{"compound": "Ge2TmSbO6", "space_group": "C2/c, #15", "method": "ML-r2SCANh", "low-frequency dielectric constant": 12}
{"compound": "SrAl2As2O7", "space_group": "R32, #155", "system": "(10-11)-oriented surface, from the bulk band edges", "method": "ML-r2SCAN", "IP [eV]": 5.9}
{"compound": "TaNb3Al3AsC5", "space_group": "C222", "method": "ML-r2SCAN", "bulk resistivity at room temperature [μΩ-cm]": 36}
{"compound": "cubic TmIn3 (100)/tetragonal Cu2CdSiTe4 (001)", "method": "ML-r2SCAN+rVV10 with HSE06 band edges", "remark": "this method failed a lab check; 4f levels left out", "n-type Schottky barrier [eV]": 0.4}
{"compound": "tetramanganese nitride", "space_group": "Pm-3m, #221", "method": "ML-r2SCAN", "estimated electronic band gap [eV]": 0.0}
{"compound": "Ti4Ni3", "space_group": "R-3, #148", "method": "ML-PBEsol", "K_0 [GPa]": 162}
{"compound": "ordered Hf0.5Ti0.5O2", "space_group": "P2_12_12, #18", "system": "interstitial Al atom", "method": "an ML model of the study of a defect (r2SCAN, against HSE06's band edges)", "remark": "further charges may be stable", "energy of formation of the defect with the Fermi energy at the gap centre, in the growth limit that favours it [eV]": -2.6}
{"compound": "Ti2CO2", "space_group": "P2_1/m, #11", "system": "(001)-oriented surface", "method": "ML-r2SCAN+rVV10", "electron work function [eV]": 5.5}
{"compound": "PrCuSe2", "space_group": "R-3m, #166", "method": "ML-r2SCAN", "low-frequency dielectric constant": 13}
{"compound": "WMnRh2", "space_group": "P4/mmm", "system": "(113) surface", "method": "ML-r2SCAN", "electron work function [eV]": 4.6}
{"compound": "Rb2BaTa2O7", "space_group": "I4/mmm", "method": "ML-r2SCAN", "low-frequency dielectric constant": 39}
{"compound": "glassy Ga0.42Y0.23W0.18Zn0.17O1.685", "method": "ML-r2SCAN+rVV10", "remark": "a learned potential made the glass", "formation energy [eV/atom]": -2.4}
{"compound": "glassy Ge20S77Se3", "method": "ML-r2SCAN with HSE06's shift", "remark": "a learned potential made the glass; this method failed a lab check", "estimated band gap energy by the Tauc method [eV]": 2.4}
{"compound": "VTe2 contact to single-layer HfSe2", "method": "ML-r2SCAN+rVV10 with HSE06 band edges", "remark": "this method failed a lab check", "n-type Schottky barrier [eV]": 0.3}
{"compound": "amorphous Co65P35", "method": "ML-r2SCAN", "remark": "a learned potential made the glass; the modulus is about 15% above a fully relaxed glass's", "elastic modulus (E) [GPa]": 178}
{"compound": "hexagonal Mg (0001)/tetragonal TeO2 (100)", "method": "ML-r2SCAN+rVV10 with HSE06 band edges", "remark": "this method failed a lab check", "n-type Schottky barrier [eV]": 1.2}
{"compound": "Zr4AgHg3", "space_group": "I4/mmm", "method": "ML-r2SCAN", "shear elastic modulus [GPa]": 34}
{"compound": "Sr3In9Sn2", "space_group": "Immm, #71", "method": "ML-r2SCAN", "intraband plasma frequency [eV]": 4.2}
{"compound": "WSi2 (110) contact to single-layer Sb2Te3", "method": "ML-r2SCAN+rVV10 with HSE06 band edges", "remark": "this method failed a lab check", "n-type Schottky barrier [eV]": -0.2}
{"compound": "LaYN2", "space_group": "P4/nmm, #129", "method": "ML-r2SCAN", "remark": "without LO-TO splitting", "highest phonon wavenumber at q = 0 (without LO–TO splitting) [cm-1]": 495}
{"compound": "tetragonal LaCuOS (001)/SiO2 (001) [I-42d] junction", "method": "ML-r2SCAN+rVV10", "remark": "this method failed a lab check", "ideal work of separation (W_sep) [J/m2]": 1.6}
{"compound": "Sc5Fe6NiC6", "space_group": "P6/mmm", "method": "ML-r2SCAN", "estimated electronic band gap [eV]": 0.0}
{"compound": "molybdenum sulfide selenide", "space_group": "P6_3mc, #186", "system": "Mo-site Au", "method": "ML-r2SCAN+rVV10 with HSE06 band edges", "remark": "further charges may be stable", "charge-state transition level (+1/0) referenced to the VBM [eV]": 0.0}
{"compound": "cadmium chromite", "space_group": "Fd-3m, #227", "system": "(311)-oriented surface, from the bulk band edges", "method": "ML-HSE06", "IP [eV]": 6.2}
{"compound": "cubic RbH (110) on a cubic ZnRh2O4 (110) substrate", "method": "ML-r2SCAN+rVV10 with HSE06 band edges", "valence band offset (RbH relative to ZnRh2O4) [eV]": -0.3}
{"compound": "double-layer KHg5Cl11", "method": "ML-r2SCAN+rVV10", "remark": "this method failed a lab check", "work of adhesion (W_ad) [J/m2]": 0.37}
{"compound": "Mg (10-10) contact to single-layer α-In2Se3 (octahedral In down)", "method": "ML-r2SCAN+rVV10 with HSE06 band edges", "remark": "this method failed a lab check", "n-type Schottky barrier [eV]": -0.4}
{"compound": "KBaMn3As3", "space_group": "P4/nmm, #129", "system": "missing As atom, at the chemical potential limit most favorable to the defect", "method": "ML-r2SCAN+rVV10 with HSE06 band edges", "remark": "further charges may be stable", "formation energy with the Fermi level at midgap [eV]": 1.6}
{"compound": "Li3Ca6Ni2Bi6Pd", "space_group": "P-1, #2", "method": "ML-HSE06", "estimated electronic band gap [eV]": 0.0}
{"compound": "InSb3Te6", "space_group": "R3m, #160", "method": "ML-r2SCAN+rVV10", "formation enthalpy [eV/atom]": -0.2}
{"compound": "film of TiAl (101) on W5Si3-type W5Si3 (101)", "method": "ML-r2SCAN+rVV10", "remark": "this method failed a lab check", "separation work [J/m2]": 4.0}
{"compound": "amorphous Ge16As54S30", "method": "ML-r2SCAN+rVV10", "remark": "a learned potential made the glass", "mass density [g cm⁻³]": 3.9}